## junction between In<sub>0.0625</sub>Al<sub>0.6875</sub>Ga<sub>0.25</sub>As<sub>0.75</sub>Sb<sub>0.25</sub> and GaPSb (43.75% Sb), (001) orientation, at the in-plane lattice constant of GaAs
ML-HSE06 + SOC results
remark: this method failed a lab check
CBO (GaP<sub>0.5625</sub>Sb<sub>0.4375</sub> − In<sub>0.0625</sub>Al<sub>0.6875</sub>Ga<sub>0.25</sub>As<sub>0.75</sub>Sb<sub>0.25</sub>): 0.17 eV

## monoclinic Al<sub>4</sub>(P<sub>2</sub>S<sub>6</sub>)<sub>3</sub> in C2, Br incorporated on the S sublattice (Br<sub>S</sub>)
ML-r²SCAN+rVV10 with HSE06 band edges results
remark: further charges may be stable
acceptor level (0/1-) above E<sub>v</sub>: 2.02 eV

## crystalline Cr<sub>3</sub>W on a-Al<sub>2</sub>O<sub>3</sub>
ML-r²SCAN results
remark: a learned potential made the glass; this method failed a lab check
effective work function (EWF): 4.22 eV

## trigonal LiCu<sub>2</sub>Bi<sub>7</sub>Sb<sub>2</sub> in P3m1
ML-r²SCAN results
ρ(300 K): 68 μΩ·cm